ML-r2SCAN gives the (0001) surface of Ca2Pd6Sb (R-3m) an E_vac − E_F of 3.5 eV.
ML-r2SCAN gives the (332) surface of La3ScGe4Pd10 (No. 139) an E_vac − E_F of 3.8 eV.
ML-r2SCAN+rVV10 predicts that the (11-20) surface of YGa5 (P6/mmm) has an E_vac − E_F of 4.2 eV.
ML-r2SCAN gives the (001) surface of Mg-Rh-Pd-Au compound Mg4RhPd2Au (No. 1) an E_vac − E_F of 4.1 eV.